Compound & Method & Remark & Work of separation (WoS) [J/m²] \\
\hline
cubic SrCl2 (111) on a tetragonal HfO2 (001) substrate, coincidence cell 2 & ML-r2SCAN+rVV10 & this method failed a lab check & 0.7 \\
cubic BaF2 (111) on a rhombohedral Ba3As2O8 (0001) substrate, coincidence cell 2 & ML-r2SCAN+rVV10 & this method failed a lab check & 0.4 \\
cubic CaS (100) on a rhombohedral AgScO2 (01-12) substrate & ML-r2SCAN+rVV10 & this method failed a lab check & 0.7 \\
Fd-3m La2Zr2O7(110) on Pmc21 InGaN2(100) [wurtzite (11-20)] & ML-r2SCAN+rVV10 & this method failed a lab check & 1.1 \\